# Neural-network predictions (not calculations)

When the Sb_Ge + Ge_Sb antisite pair in Co2SbGe2 (space group P-3m1, no. 164) (charge: 0) is calculated with ML-r2SCAN, the total energy change on exchanging the positions of two nearby atoms is 0.54 eV.

When the Ir_La + La_Ir antisite pair in AgIr2La4 (space group R-3m, no. 166) (charge: 0) is calculated with ML-r2SCAN, the total energy change on exchanging the positions of two nearby atoms is 4.43 eV.

When the Co_Sc + Sc_Co antisite pair in BiCo2Sc5 (space group I4/mcm, no. 140) (charge: 0) is calculated with ML-r2SCAN, the total energy change on exchanging the positions of two nearby atoms is 2.01 eV.

We ran ML-r2SCAN on the Sr_Ag + Ag_Sr antisite pair in Bi2Ag4Sr (space group R-3m, no. 166) (charge: 0) and found that its total energy change on exchanging the positions of two nearby atoms is 1.61 eV.

We ran ML-r2SCAN on the As_Ni + Ni_As antisite pair in NiAs3 (space group Im-3, no. 204) (charge: 0) and found that its total energy change on exchanging the positions of two nearby atoms is 2.73 eV.

We ran ML-r2SCAN on the Cu_Al + Al_Cu antisite pair in AlCuPtBa (space group R3m, no. 160) (charge: 0) and found that its total energy change on exchanging the positions of two nearby atoms is 0.52 eV.

When the Ca_Ag + Ag_Ca antisite pair in Ag7Al8Sc2Ca3 (space group P63/mmc, no. 194) (charge: 0) is calculated with ML-r2SCAN, the total energy change on exchanging the positions of two nearby atoms is 1.61 eV.

We ran ML-r2SCAN on the Ta_Y + Y_Ta antisite pair in TaYC2 (space group R-3m, no. 166) (charge: 0) and found that its total energy change on exchanging the positions of two nearby atoms is 2.13 eV.